Compound & Symmetry & Functional & Result \\
\hline
orthorhombic Cu$_{3}$SSe$_{2}$(001) surface & No. 44 & ML-DFT (r2SCAN) & E$_{surf}$ 0.42 J/m² \\
hexagonal CaIn$_{2}$P$_{2}$(0001) with a rhombohedral TiNb$_{3}$O$_{6}$(11$\bar{2}$0) overlayer & - & ML-r2SCAN+rVV10 with HSE06 band edges & valence band lineup (film measured from the substrate) -0.85 eV \\